ML estimates for known or invented materials (not simulated directly):

ML-r2SCAN+D3 predicts that GeSiTe glass (atomic ratio Ge:Si:Te = 16:21:63) (remark: a learned potential made the glass) has a formation energy of 0.04 eV/atom.

ML-r²SCAN gives In2TiB4O [R-3m, #166] a bulk modulus of 133 GPa.

ML-r2SCAN+D3 gives SiS glass (atomic ratio Si:S = 12:88) (remark: a learned potential made the glass) a predicted gap without tail states of 2.63 eV.

ML-r²SCAN predicts that Lu4Si12Ni5Ge4Rh15 [Cm, #8] has a phonon-limited resistivity at 300 K of 52 μΩ cm.

ML-r2SCAN with HSE06 band edges gives Hf3Rh5 in contact with ZnSe(110) (remark: this method failed a lab check) an electron barrier of 0.72 eV.

ML-r²SCAN predicts that an AuSn2(010) slab [Pbca, #61] has a work function of 4.35 eV.

ML-r²SCAN predicts that La2Pd3Zn [Fmmm, #69] has a plasma frequency of 3.49 eV.

ML-HSE06 gives MnCr4Se8 [C2/m] a predicted band gap of 0.00 eV.

ML-HSE06 predicts that a tellurium antisite on the magnesium site in Mg12Cd3HgTe16 [Cmcm, #63] (remark: further charges may be stable) has a transition level above valence band (+1/0) of 0.63 eV.

ML-r2SCAN with HSE06 band edges gives Ge on N's site in MgGeN2 [I-42d] (remark: further charges may be stable) a transition level above valence band (0/-1) of 2.82 eV.

ML-r²SCAN gives the (110) surface of BeO [F-43m] (from the bulk band edges) an ionization energy of 7.86 eV.

ML-r²SCAN gives Rh21Ge2B6 [Fm-3m] a mean linear thermal expansion at 300 K of 9.3 ppm/K.

ML-r²SCAN predicts that a Na3LaAs2(010) slab [Ibam, #72] has a surface energy of 0.41 J/m2.

ML-r2SCAN+rVV10 with HSE06 band edges gives the Pd(100)–SnO monolayer interface (remark: this method failed a lab check) an electron barrier of 2.08 eV.

ML-r²SCAN predicts that SiO2/HfO2 (amorphous, dipole layer: W oxide) (remark: a learned potential made the glass; this method failed a lab check; the HfO2 is largely crystalline) has a threshold shift of -0.222 V.

ML-r²SCAN gives a C8H7NO4(11-1) slab [P2_1/c, #14] an ionization energy of 6.01 eV.